Surrogate-model predictions

hexagonal GaN(11-20) with an orthorhombic Ca3VN3(010) overlayer | ML-predicted r2SCAN+rVV10 | ideal work of separation: 1.6 J m-2
Au(001) on KMgF3(110) (cubic perovskite structure) | ML-predicted r2SCAN+rVV10 (remark: this method failed a lab check: a work of adhesion's change between two substrates) | ideal work of separation: 0.4 J m-2